# Learned estimates of DFT results for real and hypothetical materials (not simulated directly)

ML-r²SCAN gives Y5Sn3 on an InGaP2(110) substrate an interfacial energy σ of -1.1 J m-2.